Estimated by a model fitted to DFT

1. Pa (110) [I4/mmm]/ScPdSb (110) [F-43m]: ML-r²SCAN+rVV10 (remark: this method failed a lab check: work of separation) work of separation W_sep 2.56 J/m²
2. Al (001)/matlockite-type LaOCl (001) interface: ML-r²SCAN+rVV10 (remark: this method failed a lab check: a work of adhesion's change between two substrates) work of separation W_sep 0.29 J/m²